monoclinic BrCsH4Hg4N2O3 (space group P21/c) by ML-DFT-HSE06 -> predicted bandgap 2.85 eV
orthorhombic Ca2N3V (space group Cmc21), (110) facet, from the bulk band edges by ML-DFT-HSE06 -> ionisation energy 3.73 eV
niobium (110)/single-layer gallium telluride by ML-r²SCAN+rVV10 with HSE06 band edges (remark: this method failed a lab check) -> n-type SBH 0.62 eV
tetragonal Li3NiSc4 (space group P4/mmm), (101) facet by ML-DFT-r2SCAN -> vacuum work function 3.01 eV
vanadium diselenide/single-layer bismuth oxybromide by ML-r²SCAN+rVV10 with HSE06 band edges (remark: this method failed a lab check) -> n-type SBH 0.34 eV
orthorhombic Co4Ga7Y3 (space group Cmm2), (130) facet by ML-BEEF-vdW, on RPBE's structures -> BEEF-vdW-computed energy of adsorption for OH -1.50 eV
cubic NY (space group Fm-3m), 300 K by ML-DFT-r2SCAN -> monoisotopic lattice thermal conductivity 21.3 W m-1 K-1
film of tetragonal copper(I) sulfide (101) on orthorhombic germanium selenide (100) by ML-r²SCAN+rVV10 with HSE06 band edges -> valence band step from GeSe to Cu2S -0.24 eV
α-Al, Ru in dilute solid solution by ML-DFT-r2SCAN -> enthalpy of solution from the pure element -1.84 eV
tetragonal Ag3Ca3Ge7La3Ni5 (space group P4/nmm) by ML-DFT-PBEsol -> bulk resistivity at room temperature 51 micro-ohm cm
tantalum (110) on top of lanthanum indate (100) (orthorhombic perovskite type) by ML-r²SCAN+rVV10 with HSE06 band edges -> n-type SBH 0.65 eV
WHfZn2 (space group P4/mmm) by ML-DFT-r2SCAN -> rigidity modulus 76 GPa